Estimates from a network trained on simulations for real and hypothetical materials (not simulated directly):

compound & symmetry & system & method & remark & result \\
\hline
Rb$_3$CoIn$_4$ & Pmmn & - & ML-r2SCAN shifted to the HSE06 gap & - & direct optical absorption coefficient α at λ = 589 nm 43 per μm \\
Sr(TaF$_6$)$_2$ & P1 & - & ML-r2SCAN+rVV10 & - & F$_{vib}$(600 K) -104 meV/atom \\
Ag16Mg8Ga7BiF56 & C2/m & - & ML-r²SCAN & - & magnetic moment 0.00 μB/atom \\
Na$_2$Fe$_3$O$_4$ & Immm & neutral O vacancy (VO) & ML-r²SCAN & - & net moment change per monovacancy (ΔM$_{vac}$) 0.01 μ_B \\
K$_9$Be$_2$Al$_3$B$_4$Se$_9$S$_8$ & I$\bar{4}$ & - & ML-r2SCAN+rVV10 & - & phonon zero-point energy E$_{ZP}$ 45 meV/atom \\
Sc$_{29}$Ga$_2$S$_{21}$N$_{17}$ & P4/mmm & at 300 kelvin & ML-r²SCAN & - & lattice thermal diffusivity 2.7 mm²/s \\
LaBi$_2$O$_4$Te & P4/mmm & - & ML-r²SCAN & - & interband contribution to ε$_2$ at 1 eV 2.3 \\
CsVF$_6$ & R$\bar{3}$ & - & ML-r²SCAN & - & stiffness coefficient c$_{44}$ 7 GPa \\
GdV$_5$Al & R$\bar{3}$ & - & ML-r²SCAN & - & energy by which FM order is favored over the best competing order -20 meV per magnetic atom \\
aluminum nitride (000$\bar{1}$) with a TiCu$_2$Al overlayer & - & - & ML-r2SCAN with HSE06 band edges & this method failed a lab check & p-type Schottky barrier 3.4 eV \\
PtBr$_2$F$_2$ & P2$_1$/c & - & ML-r²SCAN & - & normal-incidence reflectivity from ε$_∞$ 0.16 \\
SrMnTi$_2$N$_4$ & Cmcm & - & ML-r²SCAN & - & ρλ figure of merit along the worst transport axis 154 ×10⁻¹⁶ Ω m² \\